At the ML-r2SCAN+rVV10 with HSE06 band edges level, P212121 BaGeO3(001) on P63/mmc AgCoO2(0001) shows a ΔE$_{c}$ (BaGeO$_{3}$ relative to AgCoO$_{2}$) of 0.0 eV.
At the ML-r2SCAN+rVV10 level, triclinic Sr$_{2}$CdS$_{4}$ (P$\bar{1}$) shows a transverse speed of sound of 2.3 km s⁻¹.
According to ML-r²SCAN, monoclinic La$_{6}$CoNi$_{3}$Au$_{8}$ (C2/m) has an average volume per atom of 22 Å3/atom.
According to ML-r2SCAN shifted to the HSE06 gap, cubic Ca$_{2}$RuH$_{6}$ (Fm$\bar{3}$m) has an index of refraction n for 589 nm light of 2.1.
According to ML-r²SCAN, Y3Zn16Sn12B (P4/mmm) has an elastic constant C$_{12}$ of 50 GPa.
According to ML-r²SCAN, Li2WNpN4 (I-4m2) has an atomisation energy per atom of 5.4 eV per atom.
At the ML-r²SCAN level, orthorhombic TiNiAl (Imma) shows a λ$_{dip}$ (reflectance) of 469 nm.
According to ML-r²SCAN, monoclinic BaAs$_{3}$Au$_{2}$ (C2/m) has a bulk modulus divided by modulus of rigidity of 3.0.